1. Cu2 Fe2 Mg2 Mn1 Pb1(010) surface in Cmc2₁, no. 36: ML-RPBE H adsorption energy (RPBE) -0.17 eV
2. Co3 Ge1 V2(0001) surface in P6₃/mmc, no. 194: ML-r2SCAN r²SCAN ΔE_ads(H) -0.73 eV
3. Hg5 Nb3 S4 Te5(101̄5) surface in P3m1, no. 156: ML-RPBE CH₃ adsorption energy (RPBE) 0.74 eV
4. Ru1 Tm6 Zn5(041) surface in Cmmm, no. 65: ML-RPBE S adsorption energy (RPBE) -3.06 eV
5. Al3 Rh2 Sr1(100) surface in Cmcm, no. 63: ML-RPBE OH adsorption energy (RPBE) -1.52 eV
6. Ge2 Mn1 Sr1(130) surface in Cmcm, no. 63: an ML model of the study of adsorption in HSE06+D4 (starting from r2SCAN's structures) Cl adsorption energy (HSE06+D4) -1.95 eV
7. Cr2 W1(111) surface in Fd3̄m, no. 227: an ML model of the study of adsorption in HSE06 (starting from r2SCAN's structures) HSE06 adsorption energy of CO -2.93 eV
8. Fe1 In1 La2 O6(111) surface in P2₁/c, no. 14: an ML model of the study of adsorption in HSE06 (starting from r2SCAN's structures) HSE06 adsorption energy of OH 0.55 eV
9. Nb8 O11 Ti2(116) surface in I4/mmm, no. 139: ML-RPBE H adsorption energy (RPBE) -0.72 eV
10. Ag2 Co7 Ni7 Sn14 Th1 Zr14(101̄2) surface in P3m1, no. 156: ML-r2SCAN CO adsorption energy (r2SCAN) -2.55 eV
11. Hg3 Pd11 Te2(001) surface in I4/mmm, no. 139: ML-RPBE S adsorption energy (RPBE) 0.08 eV
12. Rb2Si3SnTe3O18 in P21, (108) surface: an ML model of the study of adsorption in HSE06+D4 (starting from r2SCAN+rVV10's structures) H₂O adsorption energy (HSE06+D4) -1.60 eV
13. Mg1 Rh5 Zr6(001) surface in Immm, no. 71: an ML model of the study of adsorption in HSE06+D4 (starting from r2SCAN's structures) H₂O adsorption energy (HSE06+D4) -0.97 eV
14. Mg2 O7 Ta2(010) surface in P2₁/c, no. 14: an ML model of the study of adsorption in HSE06 (starting from r2SCAN's structures) HSE06 adsorption energy of OH 2.12 eV
15. Ir6 Mg14 O19 Pt6 Se19(010) surface in P1, no. 1: ML-r2SCAN r²SCAN ΔE_ads(H) -0.83 eV
16. IrSi2 in Pmmn, (110) surface: ML-RPBE H adsorption energy (RPBE) -0.44 eV
17. Au1 Ga10 Ru8 Zn1(001) surface in P4mm, no. 99: an ML model of the study of adsorption in HSE06 (starting from r2SCAN's structures) HSE06 adsorption energy of OH 0.19 eV
18. LiFeGe in P21/m, (001) surface: an ML model of the study of adsorption in HSE06+D4 (starting from r2SCAN's structures) O adsorption energy (HSE06+D4) -0.17 eV
19. Se1 Si3 Te2 Ti3(0001) surface in P6̄, no. 174: an ML model of the study of adsorption in HSE06 (starting from r2SCAN's structures) energy of sulfur adsorption with the Heyd–Scuseria–Ernzerhof (HSE06) functional 0.60 eV
20. SmCu5Sn2 in Pm, (100) surface: ML-RPBE H adsorption energy (RPBE) -0.34 eV
21. Ca3 K2 O4 S4 Se1(001) surface in P4₂/mbc, no. 135: ML-RPBE Cl adsorption energy (RPBE) -0.20 eV
22. W4 Zn5(110) surface in I4/mmm, no. 139: an ML model of the study of adsorption in HSE06+D4 (starting from r2SCAN's structures) COOH adsorption energy (HSE06+D4) -2.04 eV
23. Cs2 Mn1 S4 V1(100) surface in Fddd, no. 70: ML-r2SCAN r²SCAN ΔE_ads(F) -0.61 eV
24. Ba1 V2 Zn4(100) surface in P4₂/mnm, no. 136: ML-r2SCAN r²SCAN ΔE_ads(H) -0.53 eV
25. MgZrTi2N4 in P4/mmm, (001) surface: ML-r2SCAN r²SCAN ΔE_ads(O) -0.33 eV
26. Mg5 Pd6 Sb1(001) surface in Immm, no. 71: ML-RPBE C adsorption energy (RPBE) 3.95 eV
27. RhMg2 in P4/mmm, (100) surface: ML-RPBE CO adsorption energy (RPBE) -1.49 eV
28. Ca2 Ge2 Zn1(010) surface in Cmmm, no. 65: ML-RPBE N adsorption energy (RPBE) 0.33 eV
29. Al1 Mn1 O5 Sm1(110) surface in Fm3̄m, no. 225: ML-RPBE N adsorption energy (RPBE) 1.38 eV
30. Ba3 Bi3 La2(101̄3) surface in P6₃/mcm, no. 193: ML-RPBE H adsorption energy (RPBE) -0.80 eV
31. Ge3 Mg2 O8(101̄0) surface in P6₃mc, no. 186: ML-RPBE H adsorption energy (RPBE) 0.34 eV
32. Al1 C2 Co2(0001) surface in P3̄m1, no. 164: an ML model of the study of adsorption in HSE06 (starting from r2SCAN's structures) energy of hydrogen adsorption with the Heyd–Scuseria–Ernzerhof (HSE06) functional -0.46 eV